| Crystal | Symmetry | System | Functional | Remark | Result |
|---|---|---|---|---|---|
| Ba3Al2ZrO8 | P-3m1 | - | ML-HSE06, on the structure from r²SCANh | - | electronic permittivity in HSE06 3.5 |
| cubic Nb3Al2C(100) contact to cubic GaP(110) | - | - | ML-r²SCAN+rVV10 with HSE06 band edges | this method failed a lab check | electron barrier 1.3 eV |
| Ti2MnSi2 | Immm | titanium diffusion via vacancies, path: the easiest | ML-r²SCAN on a learned potential's paths | - | migration barrier 2.1 eV |
| Mo2PtAg(101) | P4/mmm | - | ML-r²SCAN+rVV10 | - | surface energy 2.5 J/m² |
| Rb3Ga2F9 | P63/mmc | - | ML-r²SCAN+U and HSE06 | - | static dielectric constant 6.3 |
| Ba5La6Bi2S6F22 | I41/amd | - | ML-DFT-r2SCAN | - | mean electron effective mass 2.1 electron masses |
| La3Ni3Sb2I3Br9 | P4/mmm | - | ML-r²SCAN+rVV10 | - | plasma frequency 2.0 eV |
| Ba4GaAl5MoO16(100) | I-4m2 | - | ML-DFT-r2SCAN | - | ionization potential 5.4 eV |
| interface between Ni(111) and W5Si3(101) | - | - | ML-r²SCAN+rVV10 | this method failed a lab check | work of separation 4.5 J/m² |
| ClO2F | P212121 | (001) surface | ML-r²SCAN+rVV10 | - | surface energy 0.1 J/m² |
| YTa2CrC4 | P63/m | - | ML-r²SCAN, quasi-harmonic to first order | - | mean linear thermal expansion at 300 K by r2SCAN 6 10⁻⁶/K |
| Rb2B2S7 | C2/c | - | ML-r²SCAN+rVV10 | - | predicted band gap 2.9 eV |
| CaTa on a-SiO2 | - | - | ML-DFT-r2SCAN | a learned potential made the glass; this method failed a lab check | effective work function 3.0 eV |
| Nb–In–Sn–O glass (17.8 at.% Nb, 11.6 at.% In, 2.9 at.% Sn and 67.7 at.% O) | - | - | ML-r²SCAN+rVV10 | a learned potential made the glass | formation energy -2.5 eV/atom |
| Sr6Mn4Ag3Ge4Au11 | P1 | - | ML-DFT-r2SCAN | - | plasma frequency 2.5 eV |
| Ni4B3 contact on c-BN(001) | - | - | ML-r²SCAN with HSE06 band edges | this method failed a lab check | electron barrier 3.1 eV |